Calculated results with some random noise added

We ran approximate HSE06 on the first-neighbour pair formed by a single O vacancy and a vacancy left by a missing O atom in cubic Y2O3 (Ia-3) and found that its +2/+1 charge-state transition energy above the VBM is 4.24 eV.
When an interstitial O atom with the Al_Ga substitutional defect as its nearest neighbour in crystalline InGaZnO4, with Ga and Zn ordered in rows is calculated with approximate HSE06, the (+1/0) level measured from the valence band maximum is 0.82 eV.
When Ge on Ga's site next to N on O's site in β-Ga2O3 is calculated with approximate HSE06 (remark: the host may rearrange around Ge_Ga–N_O(+3)), the transition level above valence band (+3/+2) is 0.18 eV.
When germanium substituting for silicon next to a magnesium atom occupying a silicon site in 4H-SiC is calculated with approximate HSE06, the transition level for -1/-2 relative to the VBM is 0.75 eV.
We ran approximate HSE06 on the N_Ge-H_i complex in diamond-cubic Ge (remark: N_Ge–H_i(-1) may not be converged) and found that its transition level above valence band (0/-1) is 0.37 eV.
When the V_Ge-V_O complex in rutile GeO2 is calculated with approximate HSE06 (remark: the host may rearrange around v_Ge–v_O(+1); v_Ge–v_O can rearrange into a lower defect), the ε(+1/-1) − E_V is 1.44 eV.
When Mg on Ti's site next to Y on Ti's site in anatase TiO2 (I41/amd) is calculated with approximate HSE06, the transition level above valence band (-1/-3) is 1.29 eV.
We ran approximate HSE06 on a vanadium interstitial defect in Si and found that its (+/0) charge transition level above the VBM is 1.2 eV.
We ran approximate HSE06 on Nb on Zr's site next to Si on Zr's site in monoclinic ZrO2 (P21/c) and found that its +1/0 level, VBM-referenced is 4.1 eV.
When Hf on Al's site next to a vacancy of O in theta-Al2O3 (C2/m) is calculated with approximate HSE06 (remark: Hf_Al–v_O(+3) has rearranged away from the named sites), the ε(+3/+1) above the valence band maximum is 3.18 eV.
When a Ti_Hf substitution paired with Y in place of one Hf atom in monoclinic HfO2 is calculated with approximate HSE06 (remark: the host may rearrange around Ti_Hf–Y_Hf(+1)), the ε(+1/0) referenced to the valence band edge is 0.5 eV.
When a complex of carbon replacing an arsenic atom and a vacant aluminum site in zinc-blende AlAs is calculated with approximate HSE06 (remark: C_As–v_Al can rearrange into a lower defect), the -1/-2 thermodynamic level (from VBM) is 1.67 eV.
We ran approximate HSE06 on the Li_Zn substitutional defect directly beside Mg substituting for Zn in wurtzite ZnO and found that its 0/-1 level relative to the VBM is 0.03 eV.
When Be on the Ga sublattice in the first coordination shell of the Ga monovacancy in zinc-blende GaSb is calculated with approximate HSE06 (remark: Be_Ga–v_Ga(-1) may not be converged), the position of the -1/-2 level above the VBM is 0.19 eV.
We ran approximate HSE06 on a B_Mg substitution paired with lithium substituting for magnesium in rock-salt MgO (remark: at or just beyond a band edge in HSE06) and found that its ε(-1/-2) above the valence band maximum is 7.1 eV.
When Be on the Ga site paired with the Ga vacancy in wurtzite GaN is calculated with approximate HSE06 (remark: Be_Ga–v_Ga(+2) can rearrange into a lower defect; the host may rearrange around Be_Ga–v_Ga(+2); Be_Ga–v_Ga(+1) can rearrange into a lower defect; the host may rearrange around Be_Ga–v_Ga(+1); Be_Ga–v_Ga can rearrange into a lower defect), the energy of the +2/+1 transition above the valence band top is 0.82 eV.
We ran approximate HSE06 on the B_N-Si_B pair in h-BN and found that its ε(0/-1) referenced to the valence band edge is 3.21 eV.
We ran approximate HSE06 on Al occupying one Zr site and one Ta atom in place of a host Hf atom side by side in Hf0.5Zr0.5O2 in hafnia's polar orthorhombic form, with Hf and Zr in alternate (001) planes and found that its thermodynamic charge transition level (0/-1) from the valence band is 4.78 eV.
When a vacancy of Ca next to interstitial F in fluorite CaF2 is calculated with approximate HSE06, the 0/-1 level, VBM-referenced is 1.81 eV.
When a single Al vacancy paired with the N-on-O substitution at nearest-neighbour distance in rhombohedral LaAlO3 is calculated with approximate HSE06 (remark: the host may rearrange around N_O–v_Al(+4)), the (+4/+2) level measured from the valence band maximum is 1.22 eV.
We ran approximate HSE06 on a complex of B replacing a Si atom and a Mg_Si substitution in α-quartz SiO2 and found that its -1/-2 thermodynamic level (from VBM) is 3.8 eV.
When a complex of an O_C substitution and a C vacancy in C (Fd-3m) is calculated with approximate HSE06, the transition level above valence band (0/-1) is 2.65 eV.
When C on N's site next to interstitial O in beta-Si3N4 is calculated with approximate HSE06, the transition level above valence band (0/-1) is 1.64 eV.
When the F_i-H_i pair in c-In2O3 is calculated with approximate HSE06, the +1/0 ionization level above the VBM is 0.35 eV.
We ran approximate HSE06 on S in place of one As atom next to S substituting for As in ZB GaAs (remark: the host may rearrange around S_As–S_As(0)) and found that its location of ε(+2/0) above the valence band edge is 1.15 eV.
When the first-neighbour pair formed by Cl at a site normally held by S and the Zn vacancy in zinc-blende ZnS (F-43m) is calculated with approximate HSE06 (remark: the host may rearrange around Cl_S–v_Zn(+1)), the transition level above valence band (+1/-1) is 1.06 eV.
We ran approximate HSE06 on the nearest-neighbour configuration of a single Mg atom replacing Al and Si substituting for Al in wurtzite AlN (P63mc) and found that its ε(+1/0) above the valence band maximum is -0.18 eV.
We ran approximate HSE06 on the V_O defect next to F occupying one O site in wurtzite BeO (remark: F_O–v_O(-2) has rearranged away from the named sites) and found that its thermodynamic charge transition level (-1/-2) from the valence band is 8.08 eV.